TlAsS₂ (001) deposited on SrS (100) was studied in ML-r2SCAN+rVV10 with HSE06 band edges, where its hole barrier from the film into the substrate equals 0.21 eV.
Within ML-r2SCAN+rVV10 with HSE06 band edges, FeSi (100) deposited on Sb₂Te₃ (0001) is found to have a hole barrier from the film into the substrate of -0.44 eV.
hexagonal BN (0001) deposited on MgTa₂O₆ (100) was studied in ML-r2SCAN+rVV10 with HSE06 band edges, where its hole barrier from the film into the substrate equals 2.38 eV.
SiS₂ (010) deposited on SiC (110) [F4̄3m] was studied in ML-r2SCAN+rVV10 with HSE06 band edges, where its hole barrier from the film into the substrate equals -0.75 eV.
Within ML-r2SCAN+rVV10 with HSE06 band edges, F-43m CdTe(100) on C2/m Ga2O3(100), fit 2 is found to have a hole barrier from the film into the substrate of 3.23 eV.
P4/nmm BiOCl(001) on Pnma PbBi2S4(100) was studied in ML-r2SCAN+rVV10 with HSE06 band edges, where its hole barrier from the film into the substrate equals -2.52 eV.
YCuS₂ (100) deposited on LiRhO₂ (0001) was studied in ML-r2SCAN+rVV10 with HSE06 band edges, where its hole barrier from the film into the substrate equals -0.53 eV.
Within ML-r2SCAN+rVV10 with HSE06 band edges, NaCl (100) deposited on BaSnO₃ (100), coincidence cell 2 is found to have a hole barrier from the film into the substrate of -0.49 eV.
Within ML-r2SCAN+rVV10 with HSE06 band edges, BaSiF₆ (101̄0) deposited on SnTe (100) is found to have a hole barrier from the film into the substrate of -6.42 eV.
Within ML-r2SCAN+rVV10 with HSE06 band edges, BiF₃ (101) deposited on CuAlS₂ (101), coincidence cell 2 is found to have a hole barrier from the film into the substrate of -3.73 eV.
RuSb₂ (110) deposited on CuInS₂ (101) was studied in ML-r2SCAN+rVV10 with HSE06 band edges, where its hole barrier from the film into the substrate equals 0.22 eV.
Within ML-r2SCAN+rVV10 with HSE06 band edges, P63mc AlN(11-20) on Pnma Ba3GeO(010) is found to have a hole barrier from the film into the substrate of -3.50 eV.
LaP (100) deposited on CaCd₂P₂ (0001) was studied in ML-r2SCAN+rVV10 with HSE06 band edges, where its hole barrier from the film into the substrate equals -0.01 eV.
KAuO₂ (010) deposited on CuGaS₂ (110) was studied in ML-r2SCAN+rVV10 with HSE06 band edges, where its hole barrier from the film into the substrate equals 1.01 eV.
BaTe (100) deposited on AgAlTe₂ (101) was studied in ML-r2SCAN+rVV10 with HSE06 band edges, where its hole barrier from the film into the substrate equals -0.13 eV.
Within ML-r2SCAN+rVV10 with HSE06 band edges, P-4m2 InGaSb2(100) [zincblende (110)] on I-42d CuInSe2(101), fit 3 is found to have a hole barrier from the film into the substrate of 0.68 eV.